Estimates, from a fitted model

Columns: ML-estimated enthalpy of formation [eV/atom]; ML-estimated melting point T_m [K]; ML-estimated bulk modulus K [gigapascals]
NaBrO2F2 is -1.10 480 22
TiN<sub>0.53</sub>O<sub>0.47</sub> is -2.24 2700 250
Li<sub>2</sub>CaN<sub>3</sub> is -0.56 1100 62
HSn3 is 0.04 440 36
Hf<sub>4</sub>Ga<sub>11</sub> is -0.44 1500 100
Ce<sub>2</sub>Se<sub>2</sub>O is -2.80 2000 70
Pb<sub>0.4</sub>Fe<sub>0.6</sub>I<sub>2</sub> is -0.47 770 16
Na<sub>1.8</sub>Mo<sub>6</sub>Se<sub>5.94</sub>S<sub>0.06</sub> is -0.69 1300 41